# Surrogate-model predictions for real and hypothetical materials (not first-principles results)

When the junction between β-Ga1.25Al0.75O3 and β-Y2O3 (substrate: β-Ga2O3(010)) is calculated with an ML model of a dielectric-dependent hybrid + SOC (remark: this method failed a lab check), the CBM of β-Y2O3 relative to β-Al0.75Ga1.25O3 is 1.04 eV.